Surrogate-model predictions

NbGa₃ (112)/VIr₃ (110) stack; ML-estimated r²SCAN+rVV10; work of separation: 4.39 J/m²
BaNbO₃ (111)/MnF₂ (101) stack; ML-estimated r²SCAN+rVV10 (remark: this method failed a lab check: work of separation); work of separation: 2.03 J/m²
NiGe (001)/FePt (001) stack; ML-estimated r²SCAN+rVV10; work of separation: 3.27 J/m²
ScAl₃ (111)/Cd (101̄0) stack; ML-estimated r²SCAN+rVV10; work of separation: 1.65 J/m²